Machine-learning estimates, not calculations

TaN in P-6m2, H on N moving with a neighbouring V_N, WC-type; ML-r2SCAN; diffusion barrier: 3.01 eV
bixbyite In2O3, interstitially diffusing Ta, q = +1; ML-r2SCAN; migration barrier: 1.73 eV
ZrO2 in P21/c, interstitial Mo diffusion, monoclinic, charge 0; ML-estimated HSE06; migration enthalpy: 2.61 eV
Si3N4, Fe interstitial with charge +3, β-phase; surrogate r2SCAN; hopping barrier for long-range diffusion: 0.25 eV
LaAlO3, interstitial Be atoms, q = +2, rhombohedral; estimated HSE06; rate-limiting migration barrier: 1.41 eV
SiC in F-43m, N hopping via vacancies, 3C, on C's site, paired with a vacancy of C, charge -1; surrogate r2SCAN; migration barrier: 4.1 eV
Sc2O3, +4 state of Sn in interstitial configuration, bixbyite; ML-estimated r2SCAN; migration energy: 2.16 eV
HfO2 in Pca21, Cd migration by the vacancy mechanism, polar orthorhombic, on Hf's site, paired with a vacancy of Hf, charge -6; ML-predicted r2SCAN; energy barrier for diffusion (excluding formation): 2.32 eV
Nb, Sb_Nb + V_Nb complex, bcc; estimated r2SCAN; hopping barrier for long-range diffusion: 1.05 eV
Hf0.5Zr0.5O2 in hafnia's polar orthorhombic form, with Hf and Zr in alternate (001) planes, mobile interstitial Sr with charge +2; ML-estimated r2SCAN; migration enthalpy: 2.07 eV
TiO2, Cl_O–V_O pair [+1], anatase; ML-predicted r2SCAN; energy barrier for diffusion (excluding formation): 2.75 eV
SnO in P4/nmm, interstitial Ti diffusion, tetragonal, charge +3; ML-estimated r2SCAN; migration barrier: 0.92 eV